glassy 78.7SiO2·9.3Al2O3·12ZrO2
functional: ML-r²SCAN with HSE06's shift
remark: a learned potential made the glass; this method failed a lab check
predicted Tauc optical gap: 5.93 eV

glassy (SnO2)0.883(In2O3)0.067(Ga2O3)0.05
functional: ML-r²SCAN with HSE06's shift
remark: a learned potential made the glass; this method failed a lab check
predicted Tauc optical gap: 2.20 eV

glassy Si0.93Mg0.07O0.594N0.891
functional: ML-r²SCAN with HSE06's shift
remark: a learned potential made the glass; this method failed a lab check
predicted Tauc optical gap: 4.99 eV

amorphous Al50Si32Zr18 oxynitride with 33% N
functional: ML-r²SCAN with HSE06's shift
remark: a learned potential made the glass; this method failed a lab check
predicted Tauc optical gap: 4.10 eV

glassy BO0.261N0.826
functional: ML-r²SCAN with HSE06's shift
remark: a learned potential made the glass; this method failed a lab check
predicted Tauc optical gap: 4.68 eV

glassy Ge15Sb30Se55
functional: ML-r²SCAN with HSE06's shift
remark: a learned potential made the glass; this method failed a lab check
predicted Tauc optical gap: 1.12 eV

glassy In19Ge8Se73
functional: ML-r²SCAN with HSE06's shift
remark: a learned potential made the glass; this method failed a lab check
predicted Tauc optical gap: 1.42 eV

glassy 31.6Y2O3·15.4La2O3·30.9TiO2·22.1GeO2
functional: ML-r²SCAN with HSE06's shift
remark: a learned potential made the glass; this method failed a lab check
predicted Tauc optical gap: 4.68 eV

amorphous Ta oxynitride with 25% N
functional: ML-r²SCAN with HSE06's shift
remark: a learned potential made the glass; this method failed a lab check
predicted Tauc optical gap: 3.57 eV

amorphous In5Se53S42
functional: ML-r²SCAN with HSE06's shift
remark: a learned potential made the glass; this method failed a lab check
predicted Tauc optical gap: 1.62 eV

amorphous Al73Ti19B8 oxide
functional: ML-r²SCAN with HSE06's shift
remark: a learned potential made the glass; this method failed a lab check
predicted Tauc optical gap: 4.33 eV

amorphous Ta21S75Te4
functional: ML-r²SCAN with HSE06's shift
remark: a learned potential made the glass; this method failed a lab check
predicted Tauc optical gap: 1.73 eV

glassy Si0.67B0.33O1.573N0.175
functional: ML-r²SCAN with HSE06's shift
remark: a learned potential made the glass; this method failed a lab check
predicted Tauc optical gap: 6.41 eV

glassy Pb23Te50Se27
functional: ML-r²SCAN with HSE06's shift
remark: a learned potential made the glass; this method failed a lab check
predicted Tauc optical gap: 0.71 eV

amorphous P46Zn34W20 oxide
functional: ML-r²SCAN with HSE06's shift
remark: a learned potential made the glass; this method failed a lab check
predicted Tauc optical gap: 4.56 eV

glassy 35.1Ta2O5·56.8SrO·8.1CaO
functional: ML-r²SCAN with HSE06's shift
remark: a learned potential made the glass; this method failed a lab check
predicted Tauc optical gap: 5.17 eV